Approximate values from a learned model for possibly hypothetical materials (not first-principles results):

formula & space group & case & theory & remark & result \\
\hline
HgAg$_2$SiS$_4$ & #121 & - & ML-DFT-r2SCAN & - & orientation-averaged linear expansion coefficient α(300 K) 6.8 10⁻⁶/K \\
Sc6Co2Si & Immm & - & ML-r²SCAN, quasi-harmonic to first order & - & mean linear thermal expansion coefficient at 300 K from r2SCAN 11.0 10⁻⁶/K \\
Sn$_6$ON$_2$ & #58 & - & ML-DFT-HSE06 & - & predicted E$_{gap}$ 0.00 eV \\
zirconium (Zr) & #194 & isolated Ga solute atom & ML-DFT-r2SCAN & - & solution enthalpy referenced to the pure solute element -0.88 eV \\
Ga$_3$RhCa$_3$ & #12 & (201) surface & ML-DFT-r2SCAN & - & E$_{surf}$ 0.74 J m-2 \\
SnTiY$_3$DyBa$_4$O$_{14}$ & #14 & (11$\bar{3}$) surface & ML-DFT-r2SCAN & - & E$_{surf}$ 1.21 J m-2 \\
P63mc GaN(0001)A on Cmc21 K2S3(110) & - & - & ML-r²SCAN+rVV10 with HSE06 band edges & - & valence band offset (film relative to the substrate) -1.38 eV \\
Cs$_2$CrCl$_5$·4H$_2$O & #15 & - & ML-r²SCAN and HSE06 & - & total (electronic + ionic) dielectric constant 5.82 \\
Mn$_5$Ce & #191 & - & ML-DFT-r2SCAN & - & predicted E$_{gap}$ 0.00 eV \\
KAuGa3 & I4mm & (109) surface & ML-DFT-r2SCAN & - & E$_{surf}$ 0.62 J m-2 \\
amorphous Sc43Mg29Ta21Si7 oxide & - & - & an ML model of a learned potential & - & mass density ρ$_m$ 4.78 g/cm³ \\
barium indium tantalate (Ba$_2$InTaO$_6$) & #225 & (111) surface, from the bulk band edges & ML-DFT-r2SCAN & - & ionization potential (IP) 4.31 eV \\
Ca–Te–Ti–O glass (25 at.% Ca, 13.3 at.% Te, 3.3 at.% Ti and 58.3 at.% O) & - & - & ML-r²SCAN with HSE06's shift & a learned potential made the glass; this method failed a lab check & predicted Tauc gap energy E$_T$ 3.97 eV \\
GaMo$_3$ & #164 & - & ML-DFT-r2SCAN & - & unscreened plasma frequency 4.11 eV \\
amorphous Ge19Si20Te61 & - & - & an ML model of a learned potential & - & mass density ρ$_m$ 4.65 g/cm³ \\
tachyhydrite (CaMg$_2$Cl$_6$·12H$_2$O) & - & - & ML-DFT-HSE06 & - & predicted E$_{gap}$ 6.71 eV \\
Li$_4$SeS & #99 & - & ML-DFT-HSE06 & - & ε$_{inf}$ 3.85 \\
Pa(OH)$_5$·H$_2$O & #8 & (11$\bar{1}$) surface & ML-r²SCAN+rVV10 & - & ionization potential (IP) 6.60 eV \\
monolayer WS$_2$ contacted by Ir(111) & - & - & ML-r²SCAN+rVV10 & - & unrelaxed work of adhesion 1.19 J m-2 \\
Al$_8$CoNi$_3$O$_{16}$ & #115 & - & ML-r²SCAN+U and HSE06 & - & total (electronic + ionic) dielectric constant 8.7 \\
CuCoV4O12 & P1 & (001) surface & ML-DFT-r2SCAN & - & ionization potential (IP) 7.06 eV \\
Al$_2$HfSi & #63 & - & ML-DFT-r2SCAN & - & incompressibility 120 GPa \\
Al$_9$V$_2$Sr & #191 & neutral vanadium vacancy ($\mathrm{Vac_{V}}$), μ_V at the V-rich limit & ML-DFT-r2SCAN & - & E$_f$ 2.12 eV \\
lithium niobite (LiNbO$_2$) & - & interstitial H atom ($\mathrm{H_{i}}$) & ML-r²SCAN with HSE06 band edges & further charges may be stable & (-/0) thermodynamic transition level above the valence band edge 1.92 eV \\
monolayer phosphorene contacted by Sn(101) & - & - & ML-r²SCAN+rVV10 & - & unrelaxed work of adhesion 0.45 J m-2 \\
Al2O6RuV & P-1 & - & ML-r²SCAN+U & - & electron effective mass m* 5.2 m0 \\
a-Hf$_{0.7}$Ga$_{0.3}$O$_{1.85}$ on top of monolayer WSe$_2$ & - & - & ML-r²SCAN with hybrid band edges & a learned potential made the glass; this method failed a lab check & ΔE$_c$ (insulator relative to the semiconductor) 1.13 eV \\
VTaTiO$_7$ & #198 & - & ML-r²SCAN, quasi-harmonic to first order & - & mean linear thermal expansion coefficient at 300 K from r2SCAN 2.6 10⁻⁶/K \\
ZrAl14Fe6Mo & Pm & Al and Fe on each other's sites, charge: 0 & ML-DFT-r2SCAN & - & energy cost of swapping two nearby atoms 0.68 eV \\
Pt$_{13}$In$_3$Al$_{27}$Y$_{33}$Ba$_2$ & #1 & - & ML-DFT-r2SCAN & - & elastic shear modulus 41.0 GPa \\
amorphous niobium-iron-boron (53 at.% Nb, 38 at.% Fe and 9 at.% B) & - & - & ML-DFT-r2SCAN & a learned potential made the glass & material density 8.03 g/cm³ \\
monolayer SnS$_2$ contacted by RhTe$_2$ & - & - & ML-r²SCAN+rVV10 & - & unrelaxed work of adhesion 0.26 J m-2 \\